CrTcO₄ (C2/m) by ML-r2SCAN+U -> ρλ figure of merit along the worst transport axis 347 ×10⁻¹⁶ Ω m²
BaSr3 (R-3m) by ML-r2SCAN -> plasmonic figure of merit −ε′/ε″ at 633 nm 1.27
SrZr2AlSnGe4 (Cm) by ML-r2SCAN -> reflectance (λ = 650 nm) 52.8 %
La₆PTe₅ (C2/m) by ML-r2SCAN+rVV10 -> theoretical density 6.36 g/cm3
AgVO₂ (C2/m) by ML-r2SCAN+U and HSE06 -> ε_ion 5.3
Ca₄HfP₂Rh₄ (I4/mmm) by ML-r2SCAN -> unscreened Drude plasma frequency ħω_p 3.01 eV
Hg₂CrTaO₆ (P6₃/mmc), T/K = 300 by ML-r2SCAN+U -> phononic part of the thermal conductivity 6.4 W m⁻¹ K⁻¹
Ca₆IrPtIn (P312) by ML-r2SCAN -> elastic stiffness constant C13 23 GPa